Zr0.39Sn0.29Zn0.17Al0.15O1.755 glass by ML-r2SCAN with HSE06's shift (remark: a learned potential made the glass; this method failed a lab check) => estimated optical band gap (Tauc) 4.06 eV
AsTeO4Br [No. 85], (1 1 0) slab by ML-r2SCAN+rVV10 => valence band maximum below the vacuum level 7.45 eV
Ba3ZnU2S9 [Cm] by ML-r2SCAN+rVV10 => electron band mass 7.3 m_0
RbCuMnS2 [No. 119], S_Rb, optimal growth conditions for forming the defect by ML-r2SCAN with HSE06 band edges (remark: further charges may be stable) => formation energy with the Fermi level at midgap 1.48 eV